Output of a DFT surrogate for materials that may not exist (not calculations)

ML-DFT (r2SCAN) run on Ra2As2O7 (P-1) finished: ΔEf = -2.2 eV per atom
ML-DFT (r2SCAN) run on TaNb2Mo2 (I4/mmm) finished: ΔEf = -0.1 eV per atom
ML-PBE0 run on Cs6BaF8 (R-3) finished: ΔEf = -3.0 eV per atom
ML-DFT (r2SCAN) run on TiGa2CuAu (P63) finished: ΔEf = -0.3 eV per atom